C5H6MnN2O6 (P21/c) by ML-r2SCAN+U → distance to the next valence band of its spin 0.004 eV
LiTlOsBr₆ (P-31c) by ML-r2SCAN+rVV10 → distance to the next valence band of its spin 0.063 eV
NaMnPaSe₄ (Imma) by ML-r2SCAN meta-GGA → distance to the next valence band of its spin 0.014 eV
Ba2MnO3F2 (Pnma) by ML-r2SCAN meta-GGA → distance to the next valence band of its spin 0.002 eV
SrCaHf₂Ni₂Pb₂O₁₂ (Pmm2) by ML-r2SCAN+U → distance to the next valence band of its spin 0.035 eV
CsRb5ZnFeO5 (Cm) by ML-r2SCAN+U → distance to the next valence band of its spin 0.020 eV
TlV2O4 (P1) by ML-r2SCAN+U → distance to the next valence band of its spin 0.167 eV
Tl₄Ni₃MnO₈ (C2/m) by ML-r2SCAN+U → distance to the next valence band of its spin 0.104 eV
LaYV₂O₈ (I-4) by ML-r2SCAN+U → distance to the next valence band of its spin 0.017 eV
NaCaFeAmO₆ (F-43m) by ML-r2SCAN+U → distance to the next valence band of its spin 0.040 eV
Rb3Ge2US6 (I4/m) by ML-r2SCAN+rVV10 → distance to the next valence band of its spin 0.051 eV
NaMnHf₂F₁₁ (C2/m) by ML-r2SCAN+U → distance to the next valence band of its spin 0.096 eV